Surrogate-model predictions for materials that may not exist (not calculations):

We ran ML-r2SCAN+rVV10 on a cubic YSe(100)/trigonal SrZn$_{2}$As$_{2}$(10-11) junction (remark: this method failed a lab check) and found that its work of separation is 0.73 J/m².
We ran ML-r2SCAN+rVV10 on a cubic HoTl(100)/C15 YRh$_{2}$(100) junction (remark: this method failed a lab check) and found that its work of separation is 3.75 J/m².
When a cubic AgCl(110)/orthorhombic Ca$_{2}$SnO$_{4}$(010) junction is calculated with ML-r2SCAN+rVV10 (remark: this method failed a lab check), the work of separation is 1.29 J/m².
We ran ML-r2SCAN+rVV10 on Pm-3m Ti3InN(100) on Fm-3m Cu(110), fit 3 (remark: this method failed a lab check) and found that its work of separation is 3.14 J/m².
We ran ML-r2SCAN+rVV10 on a trigonal Zr$_{5}$Te$_{6}$(10-11)/orthorhombic Sb$_{2}$S$_{3}$(100) junction (remark: this method failed a lab check) and found that its work of separation is 0.67 J/m².
We ran ML-r2SCAN+rVV10 on a marcasite-type NiSb$_{2}$(110)/cubic InSb(111)A junction (remark: this method failed a lab check) and found that its work of separation is 1.10 J/m².
When a cubic Ni$_{3}$Ge(100)/tetragonal AuI(001) junction is calculated with ML-r2SCAN+rVV10 (remark: this method failed a lab check), the work of separation is 1.25 J/m².
When P-6m2 MoC(10-10) on P63/mmc BN(0001) is calculated with ML-r2SCAN+rVV10 (remark: this method failed a lab check), the work of separation is 0.37 J/m².
We ran ML-r2SCAN+rVV10 on R3m NiS(02-21) on F-43m BeS(111)A, fit 4 (remark: this method failed a lab check) and found that its work of separation is 0.95 J/m².
We ran ML-r2SCAN+rVV10 on R-3m KDyS2(0001) on P42/mnm TiO2(110) (remark: this method failed a lab check) and found that its work of separation is 0.47 J/m².
We ran ML-r2SCAN+rVV10 on P21/m HfS3(001) on Fm-3m CaO(100) (remark: this method failed a lab check) and found that its work of separation is 0.38 J/m².
We ran ML-r2SCAN+rVV10 on I4/mmm MoSi2(110) on I-42d CuBSe2(110) (remark: this method failed a lab check) and found that its work of separation is 1.23 J/m².